Surrogate-model predictions

{"formula": "rutile SnO2", "sg": "No. 136", "case": "complex formed by carbon at the oxygen position and fluorine at the oxygen position", "xc": "surrogate HSE06", "pair binding energy (energy released on pairing) for Fermi energy at the valence band edge [eV]": -1.66}